# Output of a DFT surrogate for materials that may not exist

When NbW4 in I4/mmm is calculated with ML-r2SCAN, the estimated energy gap including spin-orbit interaction is 0.00 eV.
When the tantalum vanadium boride TaVB2 in Amm2 is calculated with ML-r2SCAN, the paramagnetic Curie temperature θp is 51 K.
When the Ca-Pd-Au compound Ca3Pd2Au4 in C2/m is calculated with ML-r2SCAN, the C13 is 51 GPa.
When GeInMn2 in P4/mmm is calculated with ML-r2SCAN, the current spin polarization is 18 %.
We ran ML-r2SCAN on the Zr-Pd-Ir compound ZrPdIr in P4/nmm and found that its reflectance dip wavelength is 587 nm.
When P2/c Lu2WO6(001) on Fm-3m Na2Se(110) is calculated with ML-r2SCAN+rVV10 with HSE06 band edges, the conduction band step from Na2Se to Lu2WO6 is -0.34 eV.
When O11P2Pu2 in Pnma is calculated with ML-r2SCAN, the E_coh (SOC) is 5.50 eV atom⁻¹.
When the platinum rhodium oxide Pt2Rh4O3 in I4/mmm is calculated with ML-r2SCAN, the constant-volume specific heat (Cv, 298 K) is 0.225 kJ/(kg K).
We ran ML-r2SCAN on the tungsten cobalt boride W3Co2B in P4132 and found that its unsigned degree of spin polarisation at EF is 25.2 %.
When the cadmium beryllium sulfide CdBeS2 in Pna21 (temp. 300 K) is calculated with ML-r2SCAN, the upper cut-off frequency enclosing 50% of the integrated spectral thermal conductivity κ(ω) is 36.4 1/cm.
We ran ML-r2SCAN shifted to the HSE06 gap on the potassium nickel hydride K3NiH5 in P4/mbm and found that its ideal PCE at 0.5 μm absorber thickness (direct transitions only) is 0.1 %.
We ran ML-r2SCAN on Nb3AsP6O24 in R3 and found that its hole effective mass mh* in the (001) plane is 8.6 m_0.
We ran ML-r2SCAN on the Hf-Ni-Au compound Hf3Ni2Au3 in P-62m (remark: probably metallic, and in good metals electrons carry most of the heat) and found that its κ_min is 0.691 W/(m K).
When the Co-Pd compound CoPd in Pm-3m is calculated with ML-r2SCAN, the zero-point energy (ZPE) is 29.2 meV/atom.
When Sr6Bi2PN in P21/c is calculated with ML-r2SCAN+rVV10, the C11 is 68 GPa.
We ran ML-r2SCAN on K3Li3O9SnZr2 in C2/m and found that its c-axis hole effective mass is 5.7 m_0.